At the ML-HSE06 level, NaBa3(CN2)(N3)F4 [P-1] shows a predicted band-gap energy of 4.6 eV.
At the ML-HSE06 level, Ga3BiO6 [Ia-3] shows a predicted band-gap energy of 3.6 eV.
According to ML-HSE06, La4NiO8 [Cmmm] has a predicted band-gap energy of 2.2 eV.
According to ML-HSE06, SrZnSiGeP4 [P21] has a predicted band-gap energy of 1.3 eV.
According to ML-HSE06, K3Ir(NO2)6 [P-1] has a predicted band-gap energy of 3.9 eV.
At the ML-HSE06 level, Ga4Fe3Cu6Se13 [Fdd2] shows a predicted band-gap energy of 1.2 eV.
At the ML-HSE06 level, Re2TePo3 [P-1] shows a predicted band-gap energy of 0.8 eV.
According to ML-HSE06, Na3Cu2HP4O14 [P-1] has a predicted band-gap energy of 4.2 eV.